# Estimates from a network trained on simulations for known or invented materials

- LiNd(CN2)2 (Pna21): ML-DFT-HSE06 electronic permittivity 3.83
- bismuth magnesium titanate (R3): ML-DFT-r2SCAN electronic permittivity by r2SCAN 5.71
- barium azide (Fddd): ML-DFT-r2SCAN electronic permittivity by r2SCAN 2.85
- Ba3ZrO5 (C2/c): ML-DFT-HSE06 electronic permittivity 3.78
- lithium indium molybdate (P2/c): ML-DFT-r2SCAN electronic permittivity by r2SCAN 4.65
- Gd2Zr2O5S2 (I4/mmm): ML-DFT-HSE06 electronic permittivity 4.83
- Sr6LaRh(NO3)6 (R-3): ML-DFT-HSE06 electronic permittivity 3.19
- BaPt4P6 (C2/c): ML-DFT-r2SCAN electronic permittivity 16.8
- Hg5Zn12GeSe6S12 (Cm): ML-DFT-r2SCAN electronic permittivity by r2SCAN 7.01
- sodium magnesium thallium iodide (NaMg2TlI6) (F-43m): ML-DFT-r2SCAN electronic permittivity 4.02
- C16H15NO2 (P-1): ML-r2SCAN and r2SCAN+rVV10 electronic permittivity 3.03
- Cs3Tb5Br9Cl9 (Cmc21): ML-DFT-HSE06 electronic permittivity 2.98
- Ti2Bi2PPb2O13 (P212121): ML-DFT-r2SCAN electronic permittivity 5.78
- NiC4O4·6H2O (P21/c): ML-r2SCAN+U and HSE06 electronic permittivity 2.48
- Rb2Mn3Zn6Si6O22 (P-1): ML-DFT-r2SCAN electronic permittivity 2.88
- SrIn2GeO6 (I41/acd): ML-DFT-HSE06 electronic permittivity 3.51
- SrSnSi3O9 (P-6c2): ML-DFT-r2SCAN electronic permittivity 2.72
- chromium niobate (I41md): ML-r2SCAN+U and HSE06 electronic permittivity 5.44
- zirconium molybdenum oxide (Zr15MoO32) (P1): ML-DFT-HSE06 electronic permittivity 4.66
- Ag7Pd(As2O7)4 (C2): ML-HSE06, on the structure from r2SCAN electronic permittivity 4.33
- sodium holmium fluoride (C2): ML-DFT-HSE06 electronic permittivity 2.16
- Cu7AuGa8O16 (C2/m): ML-DFT-HSE06 electronic permittivity 4.95
- Ca6Ga2Sn3BN9 (Cm): ML-DFT-r2SCAN electronic permittivity 6.86
- Ca3O2(AsO4) (Cmc21): ML-DFT-r2SCAN electronic permittivity 3.52
- strontium vanadium oxide (SrV3O8) (P-1): ML-DFT-HSE06 electronic permittivity 4.37
- barium cadmium pyrophosphate (P-1): ML-DFT-r2SCAN electronic permittivity 2.90
- holmium lutetium fluoride (HoLuF6) (Fm-3m): ML-DFT-HSE06 electronic permittivity 1.88
- rubidium manganese niobium oxide (RbMn3NbO9) (P-6c2): ML-DFT-r2SCAN electronic permittivity 5.12
- calcium niobium oxide (Ca4Nb2O9) (P-3c1): ML-DFT-r2SCAN electronic permittivity 3.78
- KAg(CN)2 (P-31c): ML-DFT-r2SCAN electronic permittivity by r2SCAN 2.58
- Y2SiC4O13 (C2/c): ML-DFT-r2SCAN electronic permittivity 2.89
- strontium silver oxide (Sr2Ag2O3) (Cc): ML-DFT-HSE06 electronic permittivity 4.23